These calculated values have been blurred a little, so none is exact.

Question: For a Mg-on-Si substitution next to a C-on-O substitution in α-quartz SiO2 (P3221) (remark: the host may rearrange around Mg_Si(0)), what is the binding energy of the complex (energy released on pairing) for neutral pair from neutral constituents in approximate DFT-HSE06? Answer: about 5.12 eV.
For a F-on-O substitution next to a Ca-on-Hf substitution in m-HfO2, the lowest obtained energy ΔE_min at 4.87 Å defect spacing and charge -1, measured from the closest-pair configuration at the approximate DFT-r2SCAN level of theory is 0.7 eV.
Going by approximate DFT-HSE06, the transition level ε(3+/2+) measured down from the CBM for C on Al's site next to Si on Al's site in α-Al2O3 (R-3c) should be about 8.36 eV.
Question: For a S-on-N substitution next to a C-on-Ga substitution in wurtzite GaN, what is the binding energy of the complex (energy released on pairing) for C_Ga^• + S_N^• -> (C_Ga-S_N)^•• in approximate DFT-HSE06? Answer: about 0.31 eV.
This section concerns a GaSb0.625As0.375/GaSb0.75P0.25 heterostructure on InP(110), whose electron barrier from the first layer into the second layer in approximate HSE06+SOC is 0.31 eV.
In the case of an Y-on-Al substitution in alpha-Al2O3 (R-3c), the transition level ε(+/0) measured down from the CBM from approximate DFT-HSE06 is 7.63 eV.
In the approximate r²SCAN+rVV10 with HSE06 band edges description of monolayer HgI2 stacked on monolayer ZrS3, the electron barrier from the bottom layer into the top layer is 0.87 eV.
